compound & space group & method & remark & top optical phonon [cm⁻¹] \\
\hline
LiSmN4O12 & C2/c & ML-r²SCAN & without LO-TO splitting & 1588 \\